Wherever a method is named below, the value is a machine-learned estimate of what it would give, not a calculation or measurement. Some random noise has been added.

We report the ML-estimated HSE06 interstitial detachment energy (cost of moving the added interstitial far from the cluster, all species neutral) for S at an interstitial site attached to the Se2V cluster in Ge (Fd-3m) as 2.4 eV.
The ML-estimated HSE06 data give the defect-pair binding energy (all species neutral, positive for attraction) for a substitutional S atom and the Bi-on-Ge substitution on neighbouring sites in Ge as 1.6 eV.
The ML-estimated HSE06 result for the trap binding energy (last interstitial only, all species neutral, positive if trapped) of the defect in germanium made by adding an extra B atom between lattice sites to the dopant-decorated vacancy Ga2V is 5.5 eV.
Based on ML-estimated HSE06, the total binding energy (fully separated minus clustered, neutral charge states throughout) for a monovacancy with one Sb and one Si substituted in its first shell in Ge is estimated at about 1.6 eV.
System: vanadium at an interstitial site directly beside one Pd atom in place of a host Ge atom in Ge (Fd-3m) (remark: all defects neutral); functional: ML-estimated HSE06; pair binding energy: 1.8 eV.
For a system consisting of a vacancy whose nearest neighbours include two Mg and one In in silicon, the ML-estimated HSE06 total binding energy (energy released on assembling the neutral cluster from isolated neutral defects) is 5.1 eV.
Result for Cl at an interstitial site attached to a cluster of three Ge substituted next to a vacancy in Si (Fd-3m), ML-estimated HSE06 level, trapping energy (energy released when the neutral cluster binds one more neutral interstitial): about 3.5 eV.
ML-estimated HSE06 complex binding energy (sum of the two neutral formation energies minus that of the neutral pair) for the Co interstitial next to the Be-on-Si substitution in SiGe (F-43m): about 1.6 eV.
Checked the ML-estimated HSE06 binding energy (drop in energy from two distant neutral defects to one neutral pair) for a defect pair in SiGe with an interstitial W atom next to one Hf atom in place of a host Ge atom and got 1.1 eV.
Checked the ML-estimated HSE06 pair binding energy for one As atom in place of a host Si atom in the first coordination shell of Se on the Si sublattice in SiGe, ordered as zinc blende (the real alloy is random) (remark: all defects neutral) and got 0.6 eV.
Note that the ML-estimated HSE06 binding energy (neutral pair relative to its separate neutral parts, positive if bound) for SiGe, ordered as zinc blende (the real alloy is random) with a vacancy left by a missing Si atom sitting right next to one Zr atom in place of a host Si atom is 2.8 eV.
Applied to an extra Pd atom between lattice sites and a single Zn interstitial in adjacent positions in the SiGe, ordered as zinc blende (the real alloy is random) lattice, ML-estimated HSE06 gives the binding energy (energy released when two neutral defects form a neutral pair) as about 0.8 eV.
For the neutral-interstitial binding energy for Si (Fd-3m) containing an interstitial Ta atom attached to a vacant site bordered by three B in substitutional positions, the ML-estimated HSE06 value is 4.9 eV.
Note on an extra Ru atom between lattice sites and a substitutional Si atom in adjacent positions in the germanium lattice: binding energy (drop in energy from two distant neutral defects to one neutral pair) with ML-estimated HSE06 is about 0.07 eV.
In this work, the neutral-state binding energy for a single Hf atom replacing Ge and one Ag atom in an interstitial position in adjacent positions in the germanium lattice at the ML-estimated HSE06 level is 2.3 eV.
